Moreover, BiGa2S3.8Te0.2 has an ML-estimated bandgap of 1.37 eV.

Moreover, AsINF has an ML-estimated thermal conductivity of 1.7 W/mK.